Estimated by a model fitted to DFT

hexagonal GaN(10-10) covered by rock-salt NdTe(100)
functional: estimated r2SCAN+rVV10
remark: this method failed a lab check: work of separation
work of separation: 1.4 J/m²

cubic ScPtSb(110) covered by trigonal SiTe2(0001)
functional: estimated r2SCAN+rVV10
remark: this method failed a lab check: work of separation
work of separation: 0.9 J/m²

P42/mnm MgTa2O6(100) on I4/mmm Ca4P2O(001)
functional: estimated r2SCAN+rVV10
work of separation: 1.2 J/m²

monoclinic AlWO4(20-1) covered by D0a TaNi3(100)
functional: estimated r2SCAN+rVV10
remark: this method failed a lab check: work of separation
work of separation: 1.4 J/m²

orthorhombic RuGa2(111) covered by trigonal La2O2S(01-11)
functional: estimated r2SCAN+rVV10
work of separation: 0.9 J/m²

orthorhombic PbO(100) covered by tetragonal MoO2(100)
functional: estimated r2SCAN+rVV10
remark: this method failed a lab check: work of separation
work of separation: 0.5 J/m²

Pm-3m NbIr3(110) on Pm-3m ScAl3(100)
functional: estimated r2SCAN+rVV10
work of separation: 5.6 J/m²

cubic LaNi2(100) covered by hexagonal NbAu2(11-20)
functional: estimated r2SCAN+rVV10
work of separation: 3.4 J/m²